Surrogate-model predictions

When Ta on Zr's site next to interstitial Cr in monoclinic ZrO2 (P21/c) is calculated with ML-predicted DFT-HSE06, the pair binding energy (positive if bound) for (Ta_Zr-Cr_i)[3+] formed from Ta_Zr[+] + Cr_i[2+] is -0.22 eV. When W on Ga's site next to interstitial N in wurtzite GaN (P63mc) is calculated with estimated DFT-HSE06, the pair binding energy (positive if bound) for (W_Ga-N_i)[3+] formed from W_Ga[2+] + N_i[+] is -0.06 eV. We ran surrogate DFT-HSE06 on the complex formed by a Ca-on-B substitution and a Se-on-N substitution in hexagonal BN and found that its pair binding energy (positive if bound) for (Ca_B-Se_N)[2+] formed from Ca_B[+] + Se_N[+] is 0.76 eV. We ran ML-DFT-HSE06 on As on O's site next to Si on Hf's site in monoclinic HfO2 (P21/c) and found that its pair binding energy (positive if bound) for (As_O-Si_Hf)[+] formed from As_O[+] + Si_Hf[0] is 2.23 eV. When the complex formed by an As-on-O substitution and a Mg-on-Ga substitution in InGaZnO4 (No. 10) (ordered alloy) is calculated with estimated DFT-HSE06, the pair binding energy (positive if bound) for (As_O-Mg_Ga)[4+] formed from As_O[5+] + Mg_Ga[−] is 2.61 eV. We ran estimated DFT-HSE06 on the complex formed by substitutional Pd and vanadium in an interstitial position in diamond cubic Si (remark: shallow levels aren't counted) and found that its transition level ε(2+/+) measured from the VBM is 0.04 eV. When the complex formed by a Ca-on-Ga substitution and a Ga-site vacancy in zinc-blende GaAs (No. 216) is calculated with ML-estimated DFT-HSE06 (remark: shallow levels aren't counted), the transition level ε(0/−) measured down from the CBM is 0.93 eV. We ran estimated DFT-HSE06 on the complex formed by a F-on-O substitution and a Te-on-O substitution in α-Al2O3 and found that its pair binding energy (positive if bound) for Fermi level at the valence band maximum is -0.85 eV. We ran surrogate DFT-HSE06 on the complex formed by a Zn-on-Al substitution and a Zr-on-Al substitution in w-AlN (remark: shallow levels aren't counted) and found that its acceptor ionization energy (0/−) is 5.08 eV. When the complex formed by a Na-on-In substitution and an O-site vacancy in bixbyite In2O3 (No. 206) is calculated with estimated DFT-HSE06, the pair binding energy (positive if bound) for Fermi level in the middle of the gap is 2.06 eV. When Zn on Si's site next to interstitial N in 4H-SiC (P63mc) is calculated with ML-estimated DFT-HSE06, the pair binding energy (positive if bound) for neutral defects is 2.58 eV. We ran estimated DFT-HSE06 on Nb migration by the interstitial mechanism in GeO2 (P42/mnm) (rutile, charge +1) and found that its migration barrier is 1.51 eV. When the complex formed by a Be-on-In substitution and a Mo-on-In substitution in zinc-blende InP is calculated with ML-estimated DFT-HSE06, the pair binding energy (positive if bound) for neutral defects is 1.4 eV. When the complex formed by a Ba-on-Ti substitution and a Cl-on-O substitution in rutile (TiO2) is calculated with ML-estimated DFT-HSE06 (remark: shallow levels aren't counted), the transition level ε(+/−) measured down from the CBM is 2.39 eV. We ran ML-predicted DFT-HSE06 on the complex formed by an Al-site vacancy and an Al-site vacancy in rhombohedral LaAlO3 (No. 167) (remark: shallow levels aren't counted) and found that its transition level ε(4−/6−) measured from the VBM is 1.74 eV. We ran estimated DFT-HSE06 on the complex formed by an Ag-on-Si substitution and a C-on-O substitution in alpha-quartz SiO2 (No. 154) (remark: shallow levels aren't counted) and found that its transition level ε(2−/3−) measured from the VBM is 6.18 eV.